Rough figures, taken from calculations and perturbed at random

When a complex of a Li substitutional on Al and a H interstitial in wurtzite AlN is calculated with approximate HSE, the binding energy of the complex (isolated defects minus complex) for Li(Al)^2- + H(i)^1- → (Li(Al)–H(i))^3- is -1.07 eV. When C on Si's site next to P on Si's site in alpha-quartz SiO2 (P3221) is calculated with approximate HSE (remark: the host may rearrange around C_Si–P_Si(-1); some electrons of C_Si(-2) may be the host's own; the host may rearrange around C_Si(-2)), the binding energy of the complex (isolated defects minus complex) for EF at the CBM is 0.66 eV.